Surrogate-model predictions for possibly hypothetical materials (not simulated directly).

formula	symmetry	system	method	remark	result
ScRh3 on Si(001), with segregated Mo	-	-	ML-r2SCAN with HSE06 band edges	this method failed a lab check	n-type Schottky barrier height 0.53 eV
Rb3CoPtPb3O7	I4mm, no. 107	-	ML-HSE06	-	predicted band gap E_g 1.81 eV
Ba3Mg2Ge10P5N25	R3, no. 146	-	ML-HSE06	-	predicted band gap E_g 3.97 eV
Cs5Mo4AsO16	P1, no. 1	vacancy-mediated Cs self-diffusion, ion charge: 2, path: the easiest	ML-r2SCAN on a learned potential's paths	-	migration energy 0.64 eV